Cu8ScAu3 (R3m, rhombohedral), neutral V(Cu), Cu-rich / ML-r²SCAN / formation energy E_f 0.79 eV
BiP2 (Pa-3, cubic), neutral V(Bi), Bi-rich / ML-r²SCAN / formation energy E_f 0.69 eV
IrY3Si3 (C2/m, monoclinic), neutral V(Ir), Ir-rich / ML-r²SCAN / formation energy E_f 3.08 eV
SnPbAlRb2Te4 (P3m1, trigonal), neutral V(Al), Al-rich / ML-r²SCAN+rVV10 / formation energy E_f 1.88 eV